{"compound": "InAsP (P content 37.5%)/In0.125Al0.375Ga0.5As0.8125Sb0.1875 interface on GaAs(001)", "method": "ML-HSE06 with spin–orbit coupling", "remark": "this method failed a lab check", "valence band offset (InAs0.625P0.375 relative to In0.125Al0.375Ga0.5As0.8125Sb0.1875) [eV]": -0.04}
{"compound": "In0.3125Al0.4375Ga0.25As/Al0.375Ga0.625As0.8125P0.1875 interface on GaAs(110)", "method": "ML-HSE06 with spin–orbit coupling", "remark": "this method failed a lab check", "valence band offset (In0.3125Al0.4375Ga0.25As relative to Al0.375Ga0.625As0.8125P0.1875) [eV]": 0.19}
{"compound": "GaAs0.875P0.125/Si0.625Ge0.375 on GaAs(001)", "method": "ML-HSE06 with spin–orbit coupling", "remark": "this method failed a lab check", "valence band offset (GaAs0.875P0.125 relative to Si0.625Ge0.375) [eV]": -0.16}
{"compound": "In0.5Ga0.5As0.8125P0.1875/CdS0.375Se0.375Te0.25 interface on Al0.125Ga0.875Sb(001)", "method": "ML-HSE06 with spin–orbit coupling", "remark": "this method failed a lab check", "valence band offset (In0.5Ga0.5As0.8125P0.1875 relative to CdS0.375Se0.375Te0.25) [eV]": 0.68}
{"compound": "Al0.875Ga0.125As0.9375P0.0625/GaAsP (P content 75%) interface on AlAs0.8125P0.1875(001)", "method": "ML-HSE06 with spin–orbit coupling", "remark": "this method failed a lab check", "valence band offset (Al0.875Ga0.125As0.9375P0.0625 relative to GaAs0.25P0.75) [eV]": -0.30}
{"compound": "In0.3125Al0.6875As0.5625P0.4375/In0.875Al0.125As on GaAs(001)", "method": "ML-HSE06 with spin–orbit coupling", "remark": "this method failed a lab check", "valence band offset (In0.3125Al0.6875As0.5625P0.4375 relative to In0.875Al0.125As) [eV]": -0.72}
{"compound": "In0.125Al0.5625Ga0.3125N/InAlN (In content 6.25%) interface on GaN(0001)", "method": "ML-HSE06 with spin–orbit coupling", "remark": "this method failed a lab check", "valence band offset (In0.125Al0.5625Ga0.3125N relative to In0.0625Al0.9375N) [eV]": 0.29}
{"compound": "In0.0625Ga0.9375As0.25P0.75/Si0.75Ge0.25 on ZnSe(001)", "method": "ML-HSE06 with spin–orbit coupling", "remark": "this method failed a lab check", "valence band offset (In0.0625Ga0.9375As0.25P0.75 relative to Si0.75Ge0.25) [eV]": -0.27}
{"compound": "SiGe (Ge content 28.125%)/Ge interface on Si0.75Ge0.25(001)", "method": "ML-HSE06 with spin–orbit coupling", "remark": "this method failed a lab check", "valence band offset (Si0.71875Ge0.28125 relative to Ge) [eV]": -0.76}
{"compound": "GaAsP (P content 6.25%)/InGaAs (In content 68.75%) interface on AlAs0.75Sb0.25(001)", "method": "ML-HSE06 with spin–orbit coupling", "remark": "this method failed a lab check", "valence band offset (GaAs0.9375P0.0625 relative to In0.6875Ga0.3125As) [eV]": -0.04}
{"compound": "SiGe (Ge content 31.25%)/SiGe (Ge content 78.125%) interface on GaAs(110)", "method": "ML-HSE06 with spin–orbit coupling", "remark": "this method failed a lab check", "valence band offset (Si0.6875Ge0.3125 relative to Si0.21875Ge0.78125) [eV]": -0.27}
{"compound": "In0.375Ga0.625P/GaSb on GaAs(110)", "method": "ML-HSE06 with spin–orbit coupling", "remark": "this method failed a lab check", "valence band offset (In0.375Ga0.625P relative to GaSb) [eV]": -1.57}
{"compound": "GaAsSb (Sb content 50%)/InGaAs (In content 37.5%) interface on In0.375Ga0.625As(001)", "method": "ML-HSE06 with spin–orbit coupling", "remark": "this method failed a lab check", "valence band offset (GaAs0.5Sb0.5 relative to In0.375Ga0.625As) [eV]": 0.42}
{"compound": "AlGaSb (Al content 87.5%)/InGaSb (In content 25%) interface on InAs(001)", "method": "ML-HSE06 with spin–orbit coupling", "remark": "this method failed a lab check", "valence band offset (Al0.875Ga0.125Sb relative to In0.25Ga0.75Sb) [eV]": -0.48}
{"compound": "ZnSe/InGaP (In content 31.25%) interface on Ge(110)", "method": "ML-HSE06 with spin–orbit coupling", "remark": "this method failed a lab check", "valence band offset (ZnSe relative to In0.3125Ga0.6875P) [eV]": -0.51}
{"compound": "In0.25Al0.75N/Al0.75Ga0.25N on GaN(0001)", "method": "ML-HSE06 with spin–orbit coupling", "remark": "this method failed a lab check", "valence band offset (In0.25Al0.75N relative to Al0.75Ga0.25N) [eV]": 0.24}
{"compound": "InP/In0.1875Al0.8125As0.75Sb0.25 interface on InP0.8125Sb0.1875(001)", "method": "ML-HSE06 with spin–orbit coupling", "remark": "this method failed a lab check", "valence band offset (InP relative to In0.1875Al0.8125As0.75Sb0.25) [eV]": -0.30}
{"compound": "MgS/Cd0.6875Mg0.3125S0.1875Se0.8125 interface on InAs(001)", "method": "ML-HSE06 with spin–orbit coupling", "remark": "this method failed a lab check", "valence band offset (MgS relative to Cd0.6875Mg0.3125S0.1875Se0.8125) [eV]": -0.88}
{"compound": "CdSTe (Te content 25%)/InAlAs (In content 81.25%) interface on Ge(110)", "method": "ML-HSE06 with spin–orbit coupling", "remark": "this method failed a lab check", "valence band offset (CdS0.75Te0.25 relative to In0.8125Al0.1875As) [eV]": -0.70}
{"compound": "Zn0.5625Mg0.4375Se0.9375Te0.0625/In0.5625Al0.0625Ga0.375As interface on InAs(001)", "method": "ML-HSE06 with spin–orbit coupling", "remark": "this method failed a lab check", "valence band offset (Zn0.5625Mg0.4375Se0.9375Te0.0625 relative to In0.5625Al0.0625Ga0.375As) [eV]": -0.97}
{"compound": "In0.625Al0.375As0.25P0.75/In0.3125Al0.6875As on In0.5Al0.5As(001)", "method": "ML-HSE06 with spin–orbit coupling", "remark": "this method failed a lab check", "valence band offset (In0.625Al0.375As0.25P0.75 relative to In0.3125Al0.6875As) [eV]": -0.14}
{"compound": "Al0.0625Ga0.9375As0.5Sb0.5/AlAsP (P content 31.25%) interface on InP(001)", "method": "ML-HSE06 with spin–orbit coupling", "remark": "this method failed a lab check", "valence band offset (Al0.0625Ga0.9375As0.5Sb0.5 relative to AlAs0.6875P0.3125) [eV]": 0.85}
{"compound": "MgSTe (Te content 12.5%)/Hg0.375Zn0.625Se0.625Te0.375 interface on InP(001)", "method": "ML-HSE06 with spin–orbit coupling", "remark": "this method failed a lab check", "valence band offset (MgS0.875Te0.125 relative to Hg0.375Zn0.625Se0.625Te0.375) [eV]": -1.25}
{"compound": "AlSb/InPSb (Sb content 56.25%) interface on In0.3125Ga0.6875Sb(001)", "method": "ML-HSE06 with spin–orbit coupling", "remark": "this method failed a lab check", "valence band offset (AlSb relative to InP0.4375Sb0.5625) [eV]": -0.11}
{"compound": "Al0.3125Ga0.6875N/ZnO on AlN(0001)", "method": "ML-HSE06 with spin–orbit coupling", "remark": "this method failed a lab check", "valence band offset (Al0.3125Ga0.6875N relative to ZnO) [eV]": -0.38}
{"compound": "CdSTe (Te content 93.75%)/InAlAs (In content 25%) interface on InAs(001)", "method": "ML-HSE06 with spin–orbit coupling", "remark": "this method failed a lab check", "valence band offset (CdS0.0625Te0.9375 relative to In0.25Al0.75As) [eV]": 0.20}
{"compound": "InAlAs (In content 93.75%)/ZnSe interface on ZnTe(001)", "method": "ML-HSE06 with spin–orbit coupling", "remark": "this method failed a lab check", "valence band offset (In0.9375Al0.0625As relative to ZnSe) [eV]": 0.55}
{"compound": "In0.375Al0.625P0.9375Sb0.0625/In0.125Al0.5Ga0.375As interface on GaAs(001)", "method": "ML-HSE06 with spin–orbit coupling", "remark": "this method failed a lab check", "valence band offset (In0.375Al0.625P0.9375Sb0.0625 relative to In0.125Al0.5Ga0.375As) [eV]": -0.32}
{"compound": "In0.625Al0.375As0.4375P0.5625/AlAs interface on AlSb(001)", "method": "ML-HSE06 with spin–orbit coupling", "remark": "this method failed a lab check", "valence band offset (In0.625Al0.375As0.4375P0.5625 relative to AlAs) [eV]": 0.00}
{"compound": "SiGe (Ge content 87.5%)/Hg0.5625Zn0.4375S0.1875Se0.625Te0.1875 interface on InP(001)", "method": "ML-HSE06 with spin–orbit coupling", "remark": "this method failed a lab check", "valence band offset (Si0.125Ge0.875 relative to Hg0.5625Zn0.4375S0.1875Se0.625Te0.1875) [eV]": 0.75}
{"compound": "Al0.5625Ga0.4375Sb/GaAs0.25Sb0.75 on InAs(001)", "method": "ML-HSE06 with spin–orbit coupling", "remark": "this method failed a lab check", "valence band offset (Al0.5625Ga0.4375Sb relative to GaAs0.25Sb0.75) [eV]": -0.18}
{"compound": "InAlAs (In content 6.25%)/In0.25Al0.75As0.375P0.625 interface on GaAs(110)", "method": "ML-HSE06 with spin–orbit coupling", "remark": "this method failed a lab check", "valence band offset (In0.0625Al0.9375As relative to In0.25Al0.75As0.375P0.625) [eV]": 0.20}